Estimated by a model fitted to DFT

Within estimated r2SCAN+rVV10, YSi (010) on a BaZnF4 (010) substrate (remark: this method failed a lab check: work of separation) is found to have a work of separation of 1.03 J/m².

I4/mmm Sr4P2O(101) on Fm-3m NaI(100) was studied in estimated r2SCAN+rVV10, where its work of separation equals 0.52 J/m².

Within estimated r2SCAN+rVV10, SrPd5 (0001) on a KO (111) substrate (remark: this method failed a lab check: work of separation) is found to have a work of separation of 0.65 J/m².

PtTe (0001) on a Nb5Ge3 (110) substrate was studied in estimated r2SCAN+rVV10, where its work of separation equals 1.99 J/m².

In2Si2O7 (010) on a SnO2 (100) substrate was studied in estimated r2SCAN+rVV10, where its work of separation equals 0.95 J/m².

Within estimated r2SCAN+rVV10, Pm-3m MgPd(111) on Fd-3m HfW2(111) is found to have a work of separation of 3.98 J/m².

KBr (100) on a cubic HfO2 (110) substrate was studied in estimated r2SCAN+rVV10, where its work of separation equals 0.47 J/m².

Pm-3m HfIr3(100) on R-3m Ba3Nb2O8(01-12) was studied in estimated r2SCAN+rVV10 (remark: this method failed a lab check: work of separation), where its work of separation equals 1.43 J/m².

BiTaO4 (010) on a ScAlN2 (100) [wurtzite (11-20)] substrate was studied in estimated r2SCAN+rVV10, where its work of separation equals 1.76 J/m².

Within estimated r2SCAN+rVV10, VP (10-10) on a FeAs2 (101) substrate (remark: this method failed a lab check: work of separation) is found to have a work of separation of 2.56 J/m².

Within estimated r2SCAN+rVV10, Pd4S (100) on an IrO2 (100) substrate is found to have a work of separation of 2.26 J/m².

Within estimated r2SCAN+rVV10, Nb2Se (001) on a Rh (110) substrate is found to have a work of separation of 2.69 J/m².

Within estimated r2SCAN+rVV10, Cu (100) on a Ni (110) substrate is found to have a work of separation of 3.42 J/m².

ScTe (10-10) on a CuAu (110) substrate was studied in estimated r2SCAN+rVV10, where its work of separation equals 1.08 J/m².

Within estimated r2SCAN+rVV10, ScSe (100) on a ZnGeP2 (110) substrate (remark: this method failed a lab check: work of separation) is found to have a work of separation of 1.28 J/m².

Ta2N (10-10) on a cubic C (100) substrate was studied in estimated r2SCAN+rVV10 (remark: this method failed a lab check: work of separation), where its work of separation equals 4.11 J/m².